Learned estimates of DFT results for possibly hypothetical materials:

Within ML-DFT-r2SCAN, Ti2Pr2O5S2 (space group I4/mmm) is found to have a hole density-of-states effective mass of 2.20 m₀.
Mo4InTe4Se4 (space group F-43m) was studied in ML-DFT-r2SCAN, where its hole density-of-states effective mass equals 7.0 m₀.
Within ML-r²SCAN+rVV10, BaTeThSe3 (space group Cmcm) is found to have a hole density-of-states effective mass of 1.72 m₀.
YKAs2O7 (space group P21/c) was studied in ML-DFT-r2SCAN, where its hole density-of-states effective mass equals 8.8 m₀.
MgNaAs (space group P4/nmm) was studied in ML-r²SCAN+rVV10, where its hole density-of-states effective mass equals 2.79 m₀.
CuMn2V2O8 (space group P-1) was studied in ML-r²SCAN+U, where its hole density-of-states effective mass equals 4.8 m₀.
K2NaSi2AgF12 (space group P-4) was studied in ML-DFT-r2SCAN, where its hole density-of-states effective mass equals 31.7 m₀.
C16H14N4 (space group P-1) was studied in ML-r²SCAN+rVV10, where its hole density-of-states effective mass equals 7.4 m₀.
Nb3MgLi3S7O7 (space group P4/mmm) was studied in ML-DFT-r2SCAN, where its hole density-of-states effective mass equals 2.58 m₀.
Tl4CsBr5 (space group Immm) was studied in ML-r²SCAN+rVV10, where its hole density-of-states effective mass equals 1.50 m₀.
Within ML-DFT-r2SCAN, ZrCa5SrO7 (space group P-1) is found to have a hole density-of-states effective mass of 3.02 m₀.
Within ML-r²SCAN+rVV10, Ga4InS7 (space group Pmn21) is found to have a hole density-of-states effective mass of 9.5 m₀.